| Compound | Space group | Case | Method | Remark | Result |
|---|---|---|---|---|---|
| Os(0001)/brookite-structured TiO2(110) interface | - | - | ML-r2SCAN+rVV10 with HSE06 band edges | - | n-type barrier height 0.59 eV |
| SrMgCoGa2 | P4/mmm | - | ML-r2SCAN | - | compression modulus 64 GPa |
| CuSrBi2O6 | Fm-3m | - | ML-r2SCAN+rVV10 | - | formation energy -1.43 eV atom⁻¹ |
| trigonal Ag2BaS2(10-11) grown on rhombohedral BaNiF6(11-20) | - | - | ML-r2SCAN+rVV10 with HSE06 band edges | - | hole barrier from Ag2BaS2 into BaNiF6 3.20 eV |
| Hf(SeO3)2(1 1 -1) surface | P21/c | from the bulk band edges | ML-HSE06 | - | valence band maximum below the vacuum level 8.35 eV |
| LiInGe2S6 | Cc | - | ML-HSEsol | - | static k value 8.2 |
| CuC4 | Immm | - | ML-r2SCAN+rVV10, quasi-harmonic to first order | - | mean linear thermal expansion coefficient at 300 K from r2SCAN 12.4 ppm/°C |
| amorphous Sb29P24Te47 | - | - | ML-r2SCAN+rVV10 | a learned potential made the glass | Young's modulus 23.0 GPa |
| Al3Au5 | P4/mmm | - | ML-r2SCAN | - | predicted band gap 0.00 eV |
| SrAg7F12 | Cm | - | ML-r2SCAN | - | formation energy -1.64 eV atom⁻¹ |
| Ge5B4Ru3F37 | P-1 | - | ML-HSE06 | - | predicted band gap 1.91 eV |
| MoMnGa8 | Pm-3m | - | ML-r2SCAN | - | formation energy -0.14 eV atom⁻¹ |
| ZnAl2O4 | P21 | migration of the zinc interstitial, ion charge: 2, path: the easiest | ML-HSE06 on a learned potential's paths | - | migration energy barrier 0.65 eV |
| La2Y3Au2 | C2/m | - | ML-r2SCAN | - | modulus of rigidity 21.5 GPa |
| LaAsSe3 | Pna21 | - | ML-r2SCAN | - | effective mass of electrons 0.93 m_0 |
| K4Ru2OCl10 | I4/mmm | oxygen-site bromine | ML-r2SCAN+rVV10 with HSE06 band edges | further charges may be stable | (0/+) donor level above the valence band 1.15 eV |